Estimated by a model fitted to DFT

{"compound": "P63/mmc Ti3AlC2(0001) on Fm-3m NbN(100)", "method": "ML-predicted r²SCAN+rVV10", "interfacial work of separation [J m-2]": 3.58}